Machine-learning estimates, not calculations

crystal  theory  work of separation [J m⁻²]
P-3m1 PtTe₂(0001)/P6/mmm AlB₂(0001)  ML-r²SCAN+rVV10  0.7